Estimates, from a fitted model

# ML-estimated enthalpy of formation ΔH_f [eV/atom]; ML-estimated heat conductivity [W/(m K)]
OGe = -1.41 6.4
PtF2 = -1.22 9.1
CrTi2O6 = -2.91 4.97
K3Gd2Re4O17 = -2.29 2.47
SbCl = -0.55 1.24
AlErS3 = -1.84 1.54
PdLi2Br4 = -1.26 1.22
Sm5Nd3S12 = -2.36 1.45